Estimates, from a fitted model

For each compound: ML-estimated energy gap [eV]; ML-estimated polycrystalline shear modulus [GPa]; ML-estimated volume per atom [Å³]; ML-estimated optical dielectric constant
BaLi2SnO4: 4.31 42.0 13.50 3.36
MgCu2GeO4: 2.11 33.3 12.00 4.01
K2Mo3Se3O16: 3.10 20.2 15.12 3.99
Cs5V3S14.4Se1.6O3: 1.66 7.5 27.9 4.45
ScMnPO5: 4.30 58 11.70 3.21
B0.95Y0.05P: 1.72 116 12.65 9.3
AgSiSe4In: 2.17 17.3 25.5 6.7
OCSNCl0.004Br0.006: 3.00 5.1 16.24 3.36